Machine-learning estimates, not calculations

{"formula": "Pm3̄m VTc (111)/Cmc2₁ Ag₂GeS₃ (100) interface", "xc": "ML-r²SCAN+rVV10", "remark": "this method failed a lab check: work of separation", "work of separation [J/m²]": 2.54}
{"formula": "P6₃/mmc Nb₄AlC₃ (0001)/Fm3̄m Li₂S (110) interface", "xc": "ML-r²SCAN+rVV10", "remark": "this method failed a lab check: work of separation", "work of separation [J/m²]": 1.37}
{"formula": "P6₃/mmc Tl (0001)/Pm3̄m ScAl₃ (111) interface", "xc": "ML-r²SCAN+rVV10", "work of separation [J/m²]": 1.3}
{"formula": "P6/mmm YB₂ (101̄1)/Pna2₁ ZnSiN₂ (120) interface", "xc": "ML-r²SCAN+rVV10", "remark": "this method failed a lab check: work of separation", "work of separation [J/m²]": 2.6}